Rough figures, taken from calculations and perturbed at random

{"formula": "monoclinic HfO2", "case": "nearest-neighbour configuration of one H atom in an interstitial position and a single H interstitial", "xc": "approximate HSE06", "CBM-referenced depth of ε(+2/0) [eV]": 1.77}